The numbers that follow are not calculations or measurements: all are machine-learned estimates of what the specified method would give. Some random noise has been added.

For the total association energy (energy released when the vacancy and all dopants come together, all species neutral) for a vacant site bordered by one Be and two As in substitutional positions in α-Ge, the ML-HSE06 value is 4.0 eV.
For a system consisting of one Te atom in place of a host Si atom at the plane of contact between K and Si(001) (remark: an idealized interface), the ML-r²SCAN segregation energy (energy change on moving the dopant from inside the semiconductor to its most stable interface site) is -2.7 eV.
Note on vanadium at an interstitial site in the interfacial region of CaAl₂ (relaxed from COD 1010450)/Si(111) (remark: an idealized interface): bulk-to-interface transfer energy (dopant energy at the best interface site minus that in the semiconductor) with ML-r²SCAN is -1.18 eV.
ML-HSE06 binding energy E_b (positive means attraction) for neutral defects for a pair made of the O vacancy and an interstitial Co atom in fluorite cerium(IV) oxide: 1.03 eV.
For a complex of substitutional Au and substitutional Au in silicon-I, we find the ML-HSE06 binding energy (positive if they attract) (between neutral defects) to be 0.82 eV.
